Surrogate-model predictions

P63/mmc MnAs(10-10) on Fm-3m HgF2(110) / estimated r²SCAN+rVV10 (remark: this method failed a lab check: work of separation) / work per unit area to separate the interface into two free surfaces 2.19 J m⁻²
rhombohedral Y2C(0001) on hexagonal YB2(11-20) / estimated r²SCAN+rVV10 / work per unit area to separate the interface into two free surfaces 2.05 J m⁻²
P-3m1 CaCd2As2(0001) on Fm-3m NaF(100) / estimated r²SCAN+rVV10 / work per unit area to separate the interface into two free surfaces 0.34 J m⁻²
monoclinic MoO2(10-1) on CsCl-type LiTl(110) / estimated r²SCAN+rVV10 / work per unit area to separate the interface into two free surfaces 1.53 J m⁻²
orthorhombic Hf3AlN(001) on tetragonal Ga2AsP(100) [zincblende (110)] / estimated r²SCAN+rVV10 (remark: this method failed a lab check: work of separation) / work per unit area to separate the interface into two free surfaces 2.05 J m⁻²
orthorhombic Co2Si(001) on fcc Pb(111) / estimated r²SCAN+rVV10 / work per unit area to separate the interface into two free surfaces 2.05 J m⁻²
Fm-3m ZrB12(110) on Fm-3m InTe(110) / estimated r²SCAN+rVV10 / work per unit area to separate the interface into two free surfaces 1.71 J m⁻²
anti-ThCr2Si2-type Gd2BiO2(001) on cubic ZrMo2(100) / estimated r²SCAN+rVV10 / work per unit area to separate the interface into two free surfaces 3.18 J m⁻²
I41md TaAs(001) on P4/mmm TiAl(101) / estimated r²SCAN+rVV10 / work per unit area to separate the interface into two free surfaces 4.42 J m⁻²
Fm-3m CsF(100) on I4/mmm Ca4As2O(101) / estimated r²SCAN+rVV10 / work per unit area to separate the interface into two free surfaces 0.83 J m⁻²
monoclinic TaSe3(001) on hexagonal PtSb(10-11) / estimated r²SCAN+rVV10 / work per unit area to separate the interface into two free surfaces 1.01 J m⁻²
cubic TiN(100) on fcc Th(110) / estimated r²SCAN+rVV10 / work per unit area to separate the interface into two free surfaces 1.67 J m⁻²